Estimated by a model fitted to DFT

Formula, Symmetry, Case, Method, Remark, Result
2H-MoS2, P63/mmc, nearest-neighbor pair of Si on the S site and Ga replacing a Mo atom, estimated HSE06, shallow levels aren't counted, transition level above valence band (0/-1) 0.5 eV
β-Ga2O3, -, Fe_Ga substitution next to Hf on the Ga site, ML-HSE06, -, equilibrium binding energy at mid-gap 0.06 eV
germanium, -, one Co atom in an interstitial position directly beside an extra Na atom between lattice sites, ML-HSE06, shallow levels aren't counted, E(+2/0) − E_VBM 0.65 eV
4H-SiC, P63mc, Ru on the Si sublattice with one B atom in place of a host Si atom as its nearest neighbour, ML-predicted HSE06, -, "complex binding energy, B_Si(-1) + Ru_Si(0) → B_Si–Ru_Si(-1) 0.21 eV"
m-HfO2, -, Nb on Hf's site next to interstitial Na, surrogate HSE06, -, binding energy (attraction positive) for Nb_Hf(-1) + Na_i(0) → Nb_Hf–Na_i(-1) 0.4 eV
wurtzite AlN, -, Cr_i interstitial beside arsenic at a nitrogen site, ML-HSE06, -, binding energy with pair and constituents neutral 0.54 eV
argutite (GeO2), -, Cd_Ge-Hf_Ge pair, ML-HSE06, shallow levels aren't counted, (-1/-2) level measured from the valence band maximum 1.3 eV
"In0.5Ga0.5As, with In and Ga in alternate (001) planes (the real alloy is mostly random)", -, "extra, interstitial manganese atom beside sulfur on the arsenic site", ML-HSE06, -, E_B (neutral) 0.17 eV
monoclinic ZrO2, -, Ta substituting for Zr beside a Be_Zr substitution, ML-HSE06, -, binding energy associated with Be_Zr(-2) + Ta_Zr(+1) → Be_Zr–Ta_Zr(-1) 0.6 eV
bixbyite In2O3, -, one Ga atom in place of a host In atom directly beside substitutional Ta on the In site, ML-HSE06, -, binding energy evaluated at the conduction band's bottom 0.12 eV
zinc-blende ZnS, -, complex of Y at the Zn position and an interstitial vanadium atom, estimated HSE06 hybrid DFT, shallow levels aren't counted, (+2/+1) charge transition level above the VBM 2.28 eV
α-Al2O3, -, complex of Ca replacing an Al atom and a Lu_Al substitution, ML-HSE06, -, stabilization energy of the pair in Ca_Al(+1) + Lu_Al(+1) → Ca_Al–Lu_Al(+2) 0.18 eV
rock-salt MgO, -, C replacing a Mg atom paired with a F interstitial, estimated HSE06, -, neutral complex dissociation energy 4.74 eV
zinc-blende GaAs, F-43m, Sn_Ga-Li_i complex, ML-estimated HSE06, -, charge-neutral pair binding energy -0.05 eV
α-quartz SiO2, -, 1NN complex of a single C interstitial with Zn substituting for Si, estimated HSE06, shallow levels aren't counted, +1/0 level relative to the VBM 2.89 eV
rutile SnO2, -, C_Sn-Zn_Sn pair, ML-estimated HSE06, -, association energy for C_Sn(+1) + Zn_Sn(+1) → C_Sn–Zn_Sn(+2) 1.1 eV